Machine-learning estimates for possibly hypothetical materials (not first-principles results):

Ca3AsH3 [Pm-3m] | ML-r²SCAN+rVV10 | ZPE: 87 meV/atom